Machine-learning estimates for real and hypothetical materials.

According to ML-r2SCAN, the (103) surface of orthorhombic gallium calcium nitride (GaCa₂N₃) (space group Immm, orthorhombic) has a workfunction of 3.20 eV.

At the ML-r²SCAN+U+rVV10 level, Al2AsPCl16 (space group P21) shows an electron band mass of 11.5 m_0.

According to ML-r²SCAN+rVV10, AcScOS2 (space group P4/nmm) has an electron band mass of 0.43 m_0.

At the ML-r2SCAN level, monoclinic SrMn₅NiPtSe₆ (space group C2/m, monoclinic) shows a heat of formation of -0.92 eV per atom.